Predictions of a model fitted to DFT for known or invented materials (not calculations):

Task: estimate the ML-r2SCAN with HSE06's shift result for gallium silicon tellurium oxide glass (Si/(Ga+Si+Te) = 0.36, Te/(Ga+Si+Te) = 0.11) (remark: a learned potential made the glass; this method failed a lab check).
Answer: estimated E$_{Tauc}$ 4.4 eV

Q: What does ML-r2SCAN meta-GGA give for Sc$_{11}$Sn$_6$BiTe$_3$S$_3$ (C2/m, no. 12)?
A: The ΔH$_f$ is -1.2 eV atom⁻¹.

Q: What does ML-r2SCAN+U give for Cd$_2$Hf$_3$S$_8$ (P6$_3$mc, no. 186) (at T = 300 K)?
A: The monoisotopic lattice thermal conductivity is 3.0 W/mK.

Task: estimate the ML-r2SCAN+rVV10 result for the InAs(100)/Cu(111) interface, fit 2 (remark: this method failed a lab check).
Answer: separation work 1.9 J m-2

Q: What does ML-r2SCAN+rVV10 with HSE06 band edges give for SnS$_2$ monolayer in contact with Al(110) (remark: this method failed a lab check)?
A: The barrier height Φ$_{Bn}$ is 0.9 eV.

Task: estimate the ML-r2SCAN+rVV10 result for Pnna GeAsSe(001) on Pm-3n Nb3Sn(100) (remark: this method failed a lab check).
Answer: separation work 2.6 J m-2

Task: estimate the ML-r2SCAN meta-GGA result for Mo$_2$FeCoIr$_4$ (P4/mmm, no. 123).
Answer: G 152 GPa

Q: What does ML-RPBE give for the (112) facet of Li$_2$PuGe$_2$ (I4/mmm, no. 139)?
A: The RPBE E$_{ad}$(CO) is -0.7 eV.

Q: What does ML-r2SCAN meta-GGA give for the Cu host with Li solute at T = 500 K?
A: The Gibbs free energy of grain boundary segregation is -0.3 eV.

Q: What does ML-r2SCAN+rVV10 give for SnS$_2$ monolayer in contact with Re(0001)?
A: The rigid work of separation is 6.5 J m-2.

Q: What does an ML model of the study of adsorption in HSE06 (starting from r2SCAN's structures) give for the (111) facet of Ta$_2$Si (Cmcm, no. 63)?
A: The HSE06-calculated hydrogen adsorption energy ΔE_H is -1.1 eV.

Task: estimate the ML-r2SCAN+rVV10 result for the YB$_4$(100)/Bi$_2$Te$_2$S(0001) interface (remark: this method failed a lab check).
Answer: separation work 1.3 J m-2

Task: estimate the ML-r2SCAN+rVV10 result for Al$_4$Ga$_3$BiO$_{12}$ (Pc, no. 7).
Answer: estimated VBM–CBM gap 3.9 eV

Task: estimate the ML-HSE06 hybrid DFT result for triclinic TiK2RbBr6 (P1, triclinic).
Answer: estimated VBM–CBM gap 2.7 eV

Task: estimate the ML-r2SCAN with HSE06 band edges result for a Ba vacancy in BaPd(PO$_4$)$_2$ (Cmc2$_1$, no. 36) (remark: further charges may be stable).
Answer: ε(+/0) − E$_v$ 0.4 eV

Q: What does ML-r2SCAN meta-GGA give for Sr$_{16}$TiZr$_7$O$_{32}$ (P1, no. 1)?
A: The G is 64 GPa.

Task: estimate the ML-HSE06 hybrid DFT result for a Sc substitutional on In in ZnIn$_2$SnP$_4$ (I$\bar{4}$2m, no. 121) (remark: further charges may be stable).
Answer: ε(0/−) − E$_v$ 1.8 eV

Task: estimate the ML-HSE06 + spin-orbit coupling result for the In$_{0.5625}$Ga$_{0.4375}$As$_{0.8125}$P$_{0.1875}$/In$_{0.5625}$Al$_{0.4375}$As$_{0.4375}$Sb$_{0.5625}$ heterojunction, (001) orientation, at the in-plane lattice constant of In$_{0.75}$Al$_{0.25}$As (remark: this method failed a lab check).
Answer: conduction-band edge of the second layer above that of the first layer 0.7 eV

Q: What does ML-r2SCAN and r2SCAN+rVV10 give for Ca2HgTe3 (P21/c)?
A: The optical dielectric constant is 8.

Task: estimate the ML-r2SCAN+rVV10 result for Fr$_8$Na$_4$Y$_3$ScCl$_{24}$ (Fm$\bar{3}$m, no. 225).
Answer: K$_0$ 23 GPa

Q: What does ML-r2SCAN+rVV10 give for a neutral Rh vacancy in TlRhS2 (R-3m) (Rh-rich)?
A: The formation energy E$_f$ is 2.7 eV.

Task: estimate the ML-HSE06 hybrid DFT result for the (111) facet of C$_6$H$_5$Cl$_2$NO (P2$_1$/c, no. 14) (from the bulk band edges).
Answer: IP 6.4 eV

Q: What does ML-r2SCAN meta-GGA give for the (131) surface of Tb2Zn2Mg3 (Cmcm)?
A: The E$_{surf}$ is 1.1 J m-2.

Q: What does ML-r2SCAN meta-GGA give for Sb5Cu2In5 (C2/m)?
A: The plasma frequency is 3.7 eV.